Machine-learning estimates, not calculations

surrogate r2SCAN+rVV10 predicts that Hf<sub>2</sub>Ge (101) grown on CuAl (10-1) has a work of interfacial separation of 3.14 J m-2.
surrogate r2SCAN+rVV10 predicts that TiAl-terminated Ti<sub>3</sub>AlC (001) with an Au (001) overlayer (remark: this method has passed no lab check, and failed one on pairs that react) has a work of separation (WoS) of 3.18 J m-2.
surrogate r2SCAN+rVV10 predicts that YB<sub>12</sub> (110) grown on Si (110) (remark: this method failed a lab check: work of separation) has a work of interfacial separation of 3.36 J m-2.
surrogate r2SCAN+rVV10 gives Cd (0001) grown on Ta<sub>2</sub>B (001) a work of interfacial separation of 2.49 J m-2.
surrogate r2SCAN+rVV10 predicts that Mo-terminated SrMoO<sub>3</sub> (001) with an Au (111) overlayer (remark: this method has passed no lab check, and failed one on pairs that react) has a work of separation (WoS) of 1.59 J m-2.
surrogate r2SCAN+rVV10 predicts that HfS<sub>2</sub> (0001) grown on La<sub>4</sub>O<sub>4</sub>Se<sub>3</sub> (110) has a work of interfacial separation of 0.46 J m-2.
surrogate r2SCAN+rVV10 gives ScGe<sub>2</sub> (010) grown on WN (10-12) a work of interfacial separation of 3.83 J m-2.
surrogate r2SCAN+rVV10 predicts that HfMo<sub>2</sub> (110) grown on Ba<sub>2</sub>TiO<sub>4</sub> (10-1) (remark: this method failed a lab check: work of separation) has a work of interfacial separation of 2.04 J m-2.
surrogate r2SCAN+rVV10 predicts that NbAs (101) grown on InN (0001)B (remark: this method failed a lab check: work of separation) has a work of interfacial separation of 2.62 J m-2.
surrogate r2SCAN+rVV10 predicts that Cu<sub>3</sub>Ge (001) grown on Ti<sub>5</sub>Al<sub>2</sub>C<sub>3</sub> (0001) has a work of interfacial separation of 4.02 J m-2.
surrogate r2SCAN+rVV10 predicts that Ti<sub>6</sub>O (10-10) grown on SmRh (100) has a work of interfacial separation of 4.85 J m-2.
surrogate r2SCAN+rVV10 gives Na (100) grown on Ca<sub>2</sub>Ge (100) (remark: this method failed a lab check: work of separation) a work of interfacial separation of 0.61 J m-2.
surrogate r2SCAN+rVV10 gives P63/mmc Co(0001) on Fd-3m LuRh2(111) a work of interfacial separation of 3.65 J m-2.
surrogate r2SCAN+rVV10 predicts that P63/mmc Ti(0001) on Pm-3m MgAg(111) has a work of interfacial separation of 2.79 J m-2.
surrogate r2SCAN+rVV10 predicts that Fm-3m YB12(110) on I4/mcm Nb5Ge3(110) has a work of interfacial separation of 4.9 J m-2.
surrogate r2SCAN+rVV10 gives I4/mmm VNi3(101) on P3221 CaIr2P2(10-10) (remark: this method failed a lab check: work of separation) a work of interfacial separation of 3.41 J m-2.
surrogate r2SCAN+rVV10 predicts that TiB (101) grown on ScSe (100) has a work of interfacial separation of 2.39 J m-2.
surrogate r2SCAN+rVV10 predicts that BaBr<sub>2</sub> (001) grown on ZnPtF<sub>6</sub> (01-12) has a work of interfacial separation of 0.37 J m-2.
surrogate r2SCAN+rVV10 predicts that Mo<sub>3</sub>Si (100) grown on Rb<sub>2</sub>Se (111) (remark: this method failed a lab check: work of separation) has a work of interfacial separation of 0.99 J m-2.
surrogate r2SCAN+rVV10 gives Pm-3m FeRh(110) on I-42d CuGaTe2(110) (remark: this method failed a lab check: work of separation) a work of interfacial separation of 1.75 J m-2.
surrogate r2SCAN+rVV10 gives SiGe (110) grown on CdF<sub>2</sub> (110) a work of interfacial separation of 1.92 J m-2.
surrogate r2SCAN+rVV10 predicts that ZrGe (001) grown on MgAl<sub>2</sub>C<sub>2</sub> (0001) (remark: this method failed a lab check: work of separation) has a work of interfacial separation of 1.4 J m-2.
surrogate r2SCAN+rVV10 predicts that Be (0001) grown on ScAlN<sub>2</sub> (010) [wurtzite (10-10)] (remark: this method failed a lab check: work of separation) has a work of interfacial separation of 2.25 J m-2.
surrogate r2SCAN+rVV10 gives Cu<sub>2</sub>O (110) grown on AgLaOS (102) a work of interfacial separation of 1.6 J m-2.